Machine-learning estimates, not calculations

rhombohedral As(0001)/cubic LaNi$_{2}$(111)
functional: ML-estimated r²SCAN+rVV10
work of separation: 1.72 J/m2

orthorhombic HfSi(001)/α-Pt$_{2}$Si(101)
functional: ML-estimated r²SCAN+rVV10
work of separation: 3.42 J/m2

Re(0001) on Bi2O3(010) (bismite structure)
functional: ML-estimated r²SCAN+rVV10
remark: this method failed a lab check: a work of adhesion's change between two substrates
work of separation: 1.31 J/m2

foordite SnNb$_{2}$O$_{6}$(001)/SiO$_{2}$(101) (P4$_{1}$2$_{1}$2)
functional: ML-estimated r²SCAN+rVV10
work of separation: 2.32 J/m2

C2/m NbTe2(20-1) on F-43m InSb(110)
functional: ML-estimated r²SCAN+rVV10
remark: this method failed a lab check: work of separation
work of separation: 0.3 J/m2

rhombohedral Ni$_{3}$Se$_{2}$(01$\bar{1}$2)/hexagonal V$_{2}$AlC(10$\bar{1}$0)
functional: ML-estimated r²SCAN+rVV10
work of separation: 1.49 J/m2

cubic GeTe(110)/cubic LiCl(100)
functional: ML-estimated r²SCAN+rVV10
work of separation: 0.25 J/m2

hexagonal Ni$_{3}$N(0001)/orthorhombic TiGe$_{2}$(010)
functional: ML-estimated r²SCAN+rVV10
work of separation: 3.49 J/m2